Machine-learning estimates, not calculations

- wurtzite GaN (space group P63mc), Ca on Ga's site next to Nb on Ga's site: ML-predicted HSE06 (remark: shallow levels aren't counted) transition level above valence band (+1/0) 2.61 eV
- corundum (Al2O3), substitutional magnesium impurity at the aluminum site next to a substitutional copper impurity at the aluminum site: estimated HSE06 (remark: shallow levels aren't counted) transition level above valence band (-2/-3) 4.52 eV
- HfO2 (space group Pca21), Ta on Hf's site next to Ti on Hf's site: estimated HSE06 (remark: shallow levels aren't counted) transition level above valence band (-5/-6) 5.84 eV
- InGaZnO4 (space group P2/m, No. 10), substitutional sulfur impurity at the oxygen site next to a substitutional sodium impurity at the gallium site, an ordered alloy: surrogate HSE06 (remark: shallow levels aren't counted) transition level above valence band (+4/+2) 0.96 eV
- ordered Hf0.5Zr0.5O2 (space group Pc, No. 7), zirconium vacancy defect next to a substitutional potassium impurity at the zirconium site, an ordered alloy: ML-estimated HSE06 (remark: shallow levels aren't counted) transition level above valence band (-2/-3) 1.83 eV
- wurtzite AlN, substitutional lutetium impurity at the aluminum site next to a substitutional lithium impurity at the aluminum site: ML-predicted HSE06 (remark: shallow levels aren't counted) transition level above valence band (-1/-2) 1.87 eV
- α-quartz SiO2 (space group P3221), As on O's site next to C on O's site: ML-estimated HSE06 (remark: shallow levels aren't counted) transition level above valence band (0/-1) 4.85 eV
- monoclinic ZrO2 (space group P21/c, No. 14), substitutional tantalum impurity at the zirconium site next to a substitutional iodine impurity at the oxygen site: estimated HSE06 (remark: shallow levels aren't counted) transition level above valence band (+4/+2) 0.58 eV
- cubic diamond (C), single vacancy next to substitutional scandium: surrogate HSE06 (remark: shallow levels aren't counted) transition level above valence band (-1/-2) 3.41 eV
- 4H-SiC (space group P63mc), B on C's site next to Ga on C's site: surrogate HSE06 (remark: shallow levels aren't counted) transition level above valence band (0/-1) 1.4 eV
- rutile GeO2, substitutional silicon impurity at the oxygen site next to a substitutional chlorine impurity at the oxygen site: estimated HSE06 (remark: shallow levels aren't counted) transition level above valence band (+1/0) 2.45 eV
- wurtzite ZnO, substitutional silicon impurity at the oxygen site next to a substitutional silver impurity at the zinc site: ML-estimated HSE06 (remark: shallow levels aren't counted) transition level above valence band (+1/0) 1.7 eV
- beta-Ga2O3, interstitial iron atom next to a substitutional beryllium impurity at the gallium site: ML-HSE06 (remark: shallow levels aren't counted) transition level above valence band (+2/+1) 0.44 eV